# Approximate values from a learned model for real and hypothetical materials

- orthorhombic SrHo₂S₄ [Pnma], at 300 K: ML-r2SCAN four-phonon share of heat-carrying phonon scattering in per cent 6.9
- cubic Cs₄SbH₃ [Fm3̄m], at 300 K: ML-r2SCAN four-phonon share of heat-carrying phonon scattering in per cent 18.9
- perovskite GdGaO₃, at 300 K: ML-r2SCAN four-phonon share of heat-carrying phonon scattering in per cent 5.9
- TlCaO2Cl [C2/m], at 300 K: ML-r²SCAN+U four-phonon share of heat-carrying phonon scattering in per cent 12.1